Surrogate-model predictions

When Tc(101̄1) [P6₃/mmc]/SrSn(111) [Cmcm] is calculated with surrogate r2SCAN+rVV10, the work of separation (WoS) is 2.61 J m-2.

When RbSmSe₂(0001) [R3̄m]/HfZrO₄(001) [P1̄] [baddeleyite (001)] is calculated with surrogate r2SCAN+rVV10, the work of separation (WoS) is 0.39 J m-2.

We ran surrogate r2SCAN+rVV10 on MoO₂(001) [P4₂/mnm]/Rh₂P(111) [Fm3̄m] and found that its work of separation (WoS) is 1.94 J m-2.

When Ga₂O₃(011̄2) [R3̄c]/InGaN₂(010) [Pmc2₁] [wurtzite (10-10)] is calculated with surrogate r2SCAN+rVV10, the work of separation (WoS) is 1.58 J m-2.

When I4/mmm WSi2(110) on P-3m1 CaCd2As2(10-11) is calculated with surrogate r2SCAN+rVV10 (remark: this method failed a lab check: work of separation), the work of separation (WoS) is 1.51 J m-2.

When CuAu₃(110) [Pm3̄m]/CdTe(110) [F4̄3m] is calculated with surrogate r2SCAN+rVV10 (remark: this method failed a lab check: work of separation), the work of separation (WoS) is 1.06 J m-2.

We ran surrogate r2SCAN+rVV10 on CoGa₃(111) [P4₂/mnm]/TiGe₂(010) [Fddd] and found that its work of separation (WoS) is 2.12 J m-2.

When P4/mbm Hf3Si2(100) on Im-3m Li(111) is calculated with surrogate r2SCAN+rVV10, the work of separation (WoS) is 2.1 J m-2.

When CoSn₂(101) [I4/mcm]/MgTi₂O₅(110) [Cmcm] is calculated with surrogate r2SCAN+rVV10 (remark: this method failed a lab check: work of separation), the work of separation (WoS) is 0.44 J m-2.

When AlGaN₂(100) [Pmc2₁] [wurtzite (11-20)]/MgTi₂O₅(001) [Cmcm] is calculated with surrogate r2SCAN+rVV10, the work of separation (WoS) is 1.51 J m-2.

When Ru₂Si(001) [Pnma]/In(001) [I4/mmm] is calculated with surrogate r2SCAN+rVV10, the work of separation (WoS) is 2.42 J m-2.

When the interface between CoAl(110) and MgTiO₃(0001) is calculated with surrogate r2SCAN+rVV10 (remark: this method failed a lab check: a work of adhesion's change between two substrates), the interfacial cleavage energy is 0.76 J m-2.

We ran surrogate r2SCAN+rVV10 on YPt₃(110) [Pm3̄m]/SrPd₂(100) [Fd3̄m] and found that its work of separation (WoS) is 3.04 J m-2.

When W(110) [Im3̄m]/ZnTe(110) [F4̄3m] is calculated with surrogate r2SCAN+rVV10 (remark: this method failed a lab check: work of separation), the work of separation (WoS) is 1.8 J m-2.

We ran surrogate r2SCAN+rVV10 on P2/c NiWO4(120) on Pbcn MgNb2O6(100) and found that its work of separation (WoS) is 1.57 J m-2.

When CoAl(111) [Pm3̄m]/MgTe₂O₅(010) [Pbcn] is calculated with surrogate r2SCAN+rVV10 (remark: this method failed a lab check: work of separation), the work of separation (WoS) is 1.59 J m-2.

When InTe(100) [Fm3̄m]/LaS(100) [Fm3̄m] is calculated with surrogate r2SCAN+rVV10, the work of separation (WoS) is 1.21 J m-2.

We ran surrogate r2SCAN+rVV10 on PtSb(101̄0) [P6₃/mmc]/SrRuO₃(010) [Pnma] and found that its work of separation (WoS) is 1.07 J m-2.

When LaSn₃(110) [Pm3̄m]/ThNi₂(101̄0) [P6/mmm] is calculated with surrogate r2SCAN+rVV10, the work of separation (WoS) is 3.33 J m-2.

We ran surrogate r2SCAN+rVV10 on the interface between Zn(0001) and CaZrO₃(001) (remark: this method failed a lab check: a work of adhesion's change between two substrates) and found that its interfacial cleavage energy is 0.79 J m-2.

We ran surrogate r2SCAN+rVV10 on Fm-3m Ac(100) on P63/mmc Ru2B3(10-11) and found that its work of separation (WoS) is 3.08 J m-2.

When Ni₃P(100) [I4̄]/RbTbSe₂(101̄4) [R3̄m] is calculated with surrogate r2SCAN+rVV10 (remark: this method failed a lab check: work of separation), the work of separation (WoS) is 1.34 J m-2.

We ran surrogate r2SCAN+rVV10 on Li(110) on WB(112) (α-MoB structure) (remark: this method has passed no lab check, and failed one on pairs that react) and found that its interfacial cleavage energy is 2.4 J m-2.

When FeNi(100) [P4/mmm]/Cu₂GeSe₃(010) [Cc] is calculated with surrogate r2SCAN+rVV10 (remark: this method failed a lab check: work of separation), the work of separation (WoS) is 2.24 J m-2.

When Mo₃B₂(110) [P4/mbm]/ZnSb(010) [Pbca] is calculated with surrogate r2SCAN+rVV10 (remark: this method failed a lab check: work of separation), the work of separation (WoS) is 2.69 J m-2.

We ran surrogate r2SCAN+rVV10 on TiSi(110) [Pnma]/LuRh₂(110) [Fd3̄m] and found that its work of separation (WoS) is 4.55 J m-2.

We ran surrogate r2SCAN+rVV10 on Ba₃P₂O₈(0001) [R3̄m]/Al₅C₃N(0001) [P6₃/mmc] and found that its work of separation (WoS) is 0.55 J m-2.

When TbAs(100) [Fm3̄m]/HoS(100) [Fm3̄m] is calculated with surrogate r2SCAN+rVV10, the work of separation (WoS) is 0.95 J m-2.

We ran surrogate r2SCAN+rVV10 on Ni₂Ge(001) [Pnma]/Ta₂Se(001) [P4/nmm] and found that its work of separation (WoS) is 1.33 J m-2.

We ran surrogate r2SCAN+rVV10 on PrCd(110) [Pm3̄m]/Zn(101̄0) [P6₃/mmc] and found that its work of separation (WoS) is 1.89 J m-2.

We ran surrogate r2SCAN+rVV10 on Pnnm CrB4(001) on Fm-3m Li3Sb(111) (remark: this method failed a lab check: work of separation) and found that its work of separation (WoS) is 1.65 J m-2.

When Pb(001) on B-ended ZrB2(0001) (aluminium diboride structure) is calculated with surrogate r2SCAN+rVV10 (remark: this method has passed no lab check, and failed one on pairs that react), the interfacial cleavage energy is 2.14 J m-2.